Surrogate-model predictions

{"formula": "GaP", "case": "Mo_Ga–V_Ga complex [0], zinc-blende", "xc": "ML-estimated HSE06", "migration barrier [eV]": 2.35}
{"formula": "GaAs", "sg": "F-43m", "case": "P(i) carrying total charge +3, zinc-blende", "xc": "ML-estimated HSE06", "long-range migration barrier [eV]": 1.3}
{"formula": "Si3N4", "case": "diffusing Cr interstitials in the +3 charge state, β-phase", "xc": "ML-estimated r2SCAN", "rate-limiting migration barrier [eV]": 0.54}
{"formula": "rock-salt MgO", "case": "complex of P replacing a Mg atom and an extra, interstitial K atom", "xc": "surrogate HSE06", "binding energy (positive if they attract) (Fermi level at the conduction band's bottom) [eV]": 2.18}
{"formula": "ZnO", "case": "As interstitial, q = -1, wurtzite", "xc": "ML-estimated r2SCAN", "kinetic barrier to long-range diffusion [eV]": 1.12}
{"formula": "β-Ga2O3", "case": "nearest-neighbour configuration of a single B atom replacing Ga and one Ca atom in place of a host Ga atom", "xc": "ML-HSE06", "binding energy (positive if they attract) (B_Ga(+1) + Ca_Ga(0) → B_Ga–Ca_Ga(+1)) [eV]": 0.98}
{"formula": "α-quartz silica", "sg": "P3221", "case": "complex formed by an interstitial vanadium atom and a C dopant on an O site", "xc": "ML-estimated HSE", "remark": "shallow levels aren't counted", "transition level above valence band (+1/0) [eV]": 4.56}
{"formula": "Ge-I", "case": "nearest-neighbor pair of interstitial lithium and interstitial fluorine", "xc": "ML-predicted HSE06", "fixed-charge binding energy (q = 0) [eV]": 0.55}